# ML estimates (not first-principles results)

Crystal	Symmetry	System	Method	Remark	Result
interface of Ca0.5Pb0.5Zr0.75Sn0.25O3 with LaScO3 on a (001) Y0.5Bi0.5ScO3 substrate	-	-	an ML model of a dielectric-dependent hybrid + SOC	this method failed a lab check	electron barrier from the first layer into the second 0.84 eV
monoclinic VHfN3	C2/c	hafnium-on-vanadium antisite defect (Hf_V)	ML-r2SCAN with HSE06 band edges	further charges may be stable	transition level above valence band (+1/0) 0.43 eV